Estimates, from a fitted model

# ML-estimated bandgap [eV]; ML-estimated total thermal conductivity [W/m·K]
LiErS2 = 3.59 3.01
Cs4K9Br5O4 = 2.65 0.81
Rb9CoPd3Br17 = 1.56 0.63
Ba2FeAsO6 = 2.20 3.56
Tl2SbP2S7 = 2.24 0.71
Mn(HgO2)2 = 1.83 2.25
Ni2GeS4 = 1.07 3.22
Gd5.96Tm0.04SO12 = 5.47 2.42